ML estimates (not first-principles results)

ML-DFT-r2SCAN run on Al4 Li1 Pd1 (space group P4/mmm, #123) finished: phonon-limited resistivity at 300 K = 9.2 μΩ cm
ML-DFT-r2SCAN run on As1 Cl1 Nd2 (space group P63/mmc, #194) finished: phonon-limited resistivity at 300 K = 42.4 μΩ cm
ML-DFT-r2SCAN run on Gd2 In6 Ir1 O13 (space group Cm, #8) finished: phonon-limited resistivity at 300 K = 60 μΩ cm
ML-DFT-r2SCAN run on Ag3 In13 Mo2 Ru3 Sn3 (space group P4/m, #83) finished: phonon-limited resistivity at 300 K = 60 μΩ cm
ML-PBEsol + SOC run on B1 W3 (space group P-6m2, #187) finished: phonon-limited resistivity at 300 K = 20.9 μΩ cm
ML-DFT-r2SCAN run on P5 Sc6 (space group C2/m, #12) finished: phonon-limited resistivity at 300 K = 28.4 μΩ cm
ML-PBEsol + SOC run on TaCuGe (space group I4/mmm) finished: phonon-limited resistivity at 300 K = 20.7 μΩ cm
ML-DFT-r2SCAN run on Au1 Ba4 Pt1 (space group I4/mmm, #139) finished: phonon-limited resistivity at 300 K = 45.7 μΩ cm